compound, symmetry, case, theory, remark, result
MgAs2Se4, "C2/m, #12", -, ML-DD-RSH-CAM with spin-orbit coupling, -, estimated bandgap energy 1.20 eV
crystalline MoWN2 on amorphous SiO2, -, -, ML-r2SCAN, a learned potential made the glass; this method failed a lab check, EWF 4.44 eV
"amorphous cobalt-aluminum-hafnium (70 at.% Co, 23 at.% Al and 7 at.% Hf)", -, -, ML-r2SCAN, a learned potential made the glass, density ρ 8.14 g/cm³
In0.125Ga0.875As0.25Sb0.75/Al0.5625Ga0.4375As on AlSb(001), -, -, ML-HSE06 with spin–orbit coupling, this method failed a lab check, valence band offset ΔEv (positive if lower in Al0.5625Ga0.4375As) 0.46 eV
GdZn3N3, "P63/mmc, #194", (10-10) surface plane, ML-r2SCAN, -, E_vac − E_VBM 3.73 eV
zinc fluoride, "P42/mnm, #136", Li interstitial defect, ML-DD-RSH-CAM, further charges may be stable, E(+/0) - E_VBM 8.60 eV
amorphous Si-La-P-O (cation ratio Si:La:P = 63:22:15), -, -, ML-r2SCAN with HSE06's shift, a learned potential made the glass; this method failed a lab check, estimated Tauc gap 6.72 eV
AgSc(SeO4)2, "I-4, #82", -, ML-r2SCAN, -, static k value 18.8
Ba2ThO4, "Pbam, #55", -, ML-HSE06, -, G 39.4 GPa
silver, "P63/mmc, #194", dilute-limit Ru incorporation, ML-r2SCAN, -, heat of solution with respect to the pure elemental solute 1.97 eV
Sr4LiTl4Ag3O12, "Cc, #9", -, ML-r2SCAN+U, -, mh 1.86 m₀
Ni2FeSe4, C2/m, (100) surface, ML-r2SCAN, -, vacuum work function 5.39 eV